We used a machine-learned model to estimate what the named method would give for every value below; these are not calculations or measurements. Some random noise has been added.

Turning to the first-neighbour pair formed by Ca at a site normally held by Ge and substitutional F on the Ge site in germanium, the ML-HSE06 pair binding energy (energy of the isolated neutral defects minus that of the neutral pair) amounts to 2.98 eV.
For Hf-ended HfB2(0001) (aluminium diboride structure) coated with Ag(111), with F impurities at 1.2e15 cm⁻² at the boundary (remark: this method has passed no lab check, and failed one on pairs that react), the ML-r2SCAN+rVV10 work of separation (relaxed separated slabs minus the joined interface, per unit area, with the impurity on its preferred side) is about 0.4 J/m2.
In the case of an extra Ti atom between lattice sites at the amorphous Lu0.8Ti0.2O1.6/Si(001) interface (remark: an idealized interface; a learned potential made the glass), the minimum segregation energy (interface minus semiconductor interior, at the most favourable site) from ML-r2SCAN is -1.0 eV.
If you need the interfacial dopant segregation energy for IrO2 (rutile type) on SiGe(001) with the Zr_i defect at the interface (remark: an idealized interface), ML-r2SCAN gives -2.9 eV.
[ML-HSE06] The pair binding strength (energy by which the neutral pair lies below its separate neutral constituents) for one Sc atom in place of a host Ge atom and Mn occupying one Ge site side by side in SiGe, ordered as zinc blende (the real alloy is random) is 1.1 eV.
Using ML-HSE06, we find that the pair binding energy (energy of the isolated neutral defects minus that of the neutral pair) for Co at an interstitial site and Sb substituting for Ge in adjacent positions in the SiGe lattice is 0.52 eV.
